Within an ML model of a dielectric-dependent hybrid+SOC, the β-Al1.25In0.25Ga0.5O3–β-AlIn0.5Ga0.5O3 heterointerface on a (001) β-Al0.75In0.25GaO3 substrate (remark: this method failed a lab check) is found to have a VBO (first layer relative to the second layer) of -0.3 eV.

the La0.5Y0.5ScO3–K0.5Na0.5Ta0.25Nb0.75O3 heterointerface on a (001) CaZrO3 substrate was studied in an ML model of a dielectric-dependent hybrid+SOC (remark: this method failed a lab check), where its VBO (first layer relative to the second layer) equals -0.2 eV.

the β-Al1.25In0.5Ga0.25O3–β-AlIn0.25Ga0.75O3 heterointerface on a (010) β-Al0.5Ga1.5O3 substrate was studied in an ML model of a dielectric-dependent hybrid+SOC (remark: this method failed a lab check), where its VBO (first layer relative to the second layer) equals 0.0 eV.

the Sr0.5Pb0.5Zr0.75Ti0.25O3–PbSnO3 heterointerface on a (001) Ba0.5Pb0.5SnO3 substrate was studied in an ML model of a dielectric-dependent hybrid+SOC (remark: this method failed a lab check), where its VBO (first layer relative to the second layer) equals 0.3 eV.

Within an ML model of a dielectric-dependent hybrid+SOC, the Ba0.5Pb0.5HfO3–KTaO3 heterointerface on a (001) Ba0.5Sr0.5TiO3 substrate (remark: this method failed a lab check) is found to have a VBO (first layer relative to the second layer) of 0.8 eV.

Within an ML model of a dielectric-dependent hybrid+SOC, the KNbO3–Sr0.5Pb0.5Sn0.5Ti0.5O3 heterointerface on a (001) KTaO3 substrate (remark: this method failed a lab check) is found to have a VBO (first layer relative to the second layer) of -0.7 eV.

AgNbO3/KNbO3 on GdScO3(001) was studied in an ML model of a dielectric-dependent hybrid+SOC (remark: this method failed a lab check), where its VBO (first layer relative to the second layer) equals 0.7 eV.

the KTa0.75Sb0.25O3–CaTiO3 heterointerface on a (001) BiGaO3 substrate was studied in an ML model of a dielectric-dependent hybrid+SOC (remark: this method failed a lab check), where its VBO (first layer relative to the second layer) equals -0.5 eV.